At the ML-r²SCAN+U level, MgPdF6 (R-3, #148) shows an average phonon frequency of 326 cm⁻¹.

At the ML-r²SCAN+U level, Zn3NiFe8O16 (P-4m2, #115) shows an average phonon frequency of 355 cm⁻¹.

According to ML-r²SCAN+rVV10, CaSr3S4 (Cmmm) has an average phonon frequency of 170 cm⁻¹.

According to ML-DFT (r2SCAN), Mo3C2 (Pnnm) has an average phonon frequency of 349 cm⁻¹.

At the ML-r²SCAN+U+rVV10 level, MnBr2 (P-3m1, #164) shows an average phonon frequency of 121 cm⁻¹.

According to ML-DFT (r2SCAN), KCsS (I41, #80) has an average phonon frequency of 104 cm⁻¹.

At the ML-DFT (r2SCAN) level, Na2WO4 (C2/c, #15) shows an average phonon frequency of 346 cm⁻¹.

At the ML-DFT (r2SCAN) level, Zn13Ga2Cu21N14O16 (P4/mmm, #123) shows an average phonon frequency of 318 cm⁻¹.

According to ML-DFT (r2SCAN), CsAcNb2O7 (P4/mmm, #123) has an average phonon frequency of 310 cm⁻¹.

According to ML-DFT (r2SCAN), ordered LaSi0.5Ge0.5AgS4 (R3m, #160) has an average phonon frequency of 202 cm⁻¹.

At the ML-DFT (r2SCAN) level, NaAg(CP)2 (C2/c, #15) shows an average phonon frequency of 343 cm⁻¹.

According to ML-DFT (r2SCAN), CaH2 (Pnma) has an average phonon frequency of 646 cm⁻¹.